Estimated by a model fitted to DFT

* Ir (111) deposited on B-terminated aluminium diboride-structured MgB2 (0001): estimated r2SCAN+rVV10 (remark: this method has passed no lab check, and failed one on pairs that react) ideal work of separation (W_sep) 4.92 J/m²